Ga3 Se4(010) surface [#38] by ML-r²SCAN+rVV10 → IP 5.7 eV